Estimated by a model fitted to DFT

We ran ML-r²SCAN+rVV10 on F-43m YPtSb(100) on I4/mcm CsN3(101) and found that its work of separation is 0.82 J/m^2.

When an orthorhombic Zn$_2$SnO$_4$(001) [spinel (100)]/orthorhombic MgTe$_2$O$_5$(110) junction is calculated with ML-r²SCAN+rVV10, the work of separation is 1.24 J/m^2.

We ran ML-r²SCAN+rVV10 on a cubic BaSnO$_3$(110)/tetragonal BaSrTi$_2$O$_6$(100) [perovskite (110)] junction and found that its work of separation is 3.15 J/m^2.

We ran ML-r²SCAN+rVV10 on a cubic ScPt(110)/hexagonal Zr(10$\bar{1}$0) junction and found that its work of separation is 3.04 J/m^2.

When a cubic ScSe(100)/cubic NiMnSb(100) junction is calculated with ML-r²SCAN+rVV10, the work of separation is 1.85 J/m^2.

When a bcc V(100)/monazite NdPO$_4$(001) junction is calculated with ML-r²SCAN+rVV10 (remark: this method failed a lab check: work of separation), the work of separation is 2.01 J/m^2.

When a perovskite CaSnO$_3$(100)/double perovskite Ca$_3$WO$_6$(010) junction is calculated with ML-r²SCAN+rVV10, the work of separation is 3 J/m^2.

We ran ML-r²SCAN+rVV10 on a CrB-type TaB(010)/hexagonal Nb$_3$S$_4$(10$\bar{1}$0) junction and found that its work of separation is 3.12 J/m^2.

When a Heusler Co$_2$FeSi(111)/cubic LaMg(110) junction is calculated with ML-r²SCAN+rVV10, the work of separation is 3.26 J/m^2.

When P4/nmm BaHBr(001) on Pmn21 AgCu2PS4(110) is calculated with ML-r²SCAN+rVV10, the work of separation is 0.22 J/m^2.

When a trigonal Ti$_3$O(0001)/C15 HfMo$_2$(111) junction is calculated with ML-r²SCAN+rVV10, the work of separation is 5.75 J/m^2.

We ran ML-r²SCAN+rVV10 on Fm-3m MnSe(100) on R-3m Bi2Te2Se(0001) and found that its work of separation is 0.39 J/m^2.

We ran ML-r²SCAN+rVV10 on an orthorhombic IrSi(011)/rock-salt LiF(100) junction (remark: this method failed a lab check: work of separation) and found that its work of separation is 0.55 J/m^2.

When I-43m Pd16S7(110) on Fd-3m Ti2C(110) is calculated with ML-r²SCAN+rVV10, the work of separation is 4.95 J/m^2.

We ran ML-r²SCAN+rVV10 on the Pd(001)–TaSi$_2$(11$\bar{2}$1) (C40 type) interface (remark: this method has passed no lab check, and failed one on pairs that react) and found that its work of separation is 4.41 J/m^2.

We ran ML-r²SCAN+rVV10 on Pm-3n Nb3Au(110) on I-4 Cu2ZnSnS4(100) (remark: this method failed a lab check: work of separation) and found that its work of separation is 2.91 J/m^2.

When W(110) on Na2O(111) (antifluorite structure) is calculated with ML-r²SCAN+rVV10 (remark: this method failed a lab check: a work of adhesion's change between two substrates), the work of separation is 0.53 J/m^2.

We ran ML-r²SCAN+rVV10 on P4/nmm PbBrF(001) on P63/mmc InGaO3(11-20) and found that its work of separation is 0.47 J/m^2.

When a tetragonal NbPd$_3$(001)/cubic YB$_{12}$(100) junction is calculated with ML-r²SCAN+rVV10, the work of separation is 5.27 J/m^2.

We ran ML-r²SCAN+rVV10 on P63/mmc Li3As(0001) on P-3m1 SnSe2(0001) and found that its work of separation is 0.53 J/m^2.

We ran ML-r²SCAN+rVV10 on a cubic RbAu(100)/perovskite KMgH$_3$(100) junction and found that its work of separation is 0.79 J/m^2.

We ran ML-r²SCAN+rVV10 on a tetragonal MgH$_2$(100)/hexagonal WSe$_2$(0001) junction and found that its work of separation is 0.23 J/m^2.

When a cubic TbHg(111)/hexagonal YCu$_5$(11$\bar{2}$1) junction is calculated with ML-r²SCAN+rVV10, the work of separation is 2.6 J/m^2.

We ran ML-r²SCAN+rVV10 on Fm-3m SrSe(100) on Pm-3m SrTiO3(100) and found that its work of separation is 0.69 J/m^2.